Estimated by a model fitted to DFT

* polar orthorhombic hafnia (space group Pca2₁), substitutional Al on the Hf site complexed with substitutional Te on the O site: ML-HSE06 hybrid DFT binding energy (positive if they attract) (between neutral defects) 2.45 eV
* 4H-silicon carbide, substitutional Mg on the Si site complexed with substitutional Pt on the C site: surrogate HSE06 hybrid DFT binding energy (positive if they attract) (Fermi level at the conduction band's bottom) -0.09 eV